Machine-learning estimates for known or invented materials.

Task: estimate the ML-r2SCAN+rVV10 with HSE06 band edges result for substitutional oxygen on the selenium site (O_Se) in ordered SiSe0.5S1.5 in Cm (at the allowed chemical potentials that minimize its formation energy) (remark: further charges may be stable).
Answer: formation energy with Fermi level in mid gap 0.94 eV

Q: What does ML-HSE give for substitutional nitrogen on the antimony site (N_Sb) in ordered Ga0.5Al0.5Sb in R3m (remark: further charges may be stable)?
A: The transition level above valence band (0/-1) is 0.95 eV.